ML estimates for materials that may not exist (not first-principles results)

Sr4Cr2ZrSe9 (P321)
functional: ML-r²SCAN
hole mass: 1.6 m_e

monolayer WSSe (S side down) supported on Rh(111)
functional: ML-r²SCAN+rVV10
unrelaxed work of separation: 1.4 J/m²

Mg3PtN (Pnma)
functional: ML-HSE06
estimated band gap: 0.0 eV

monolayer PdSe2 supported on Al(111)
functional: ML-r²SCAN+rVV10
unrelaxed work of separation: 2.3 J/m²

Ce2La5N16Ta2Y5 (P-1), (1-11)-oriented surface, from the bulk band edges
functional: ML-r²SCAN
ionization energy: 3.3 eV

In0.3125Ga0.6875As0.3125Sb0.6875/In0.5Ga0.5As0.3125Sb0.6875, pseudomorphic on In0.875Al0.125As(001)
functional: ML-HSE06 with spin–orbit coupling
remark: this method failed a lab check
hole barrier from the first layer into the second: -0.1 eV

Co2As2O7 (P1)
functional: ML-HSE06
electronic permittivity: 3.4

amorphous Si17.4Ta13.7O68.9
functional: ML-r²SCAN with HSE06's shift
remark: a learned potential made the glass; this method failed a lab check
estimated Tauc gap: 5.1 eV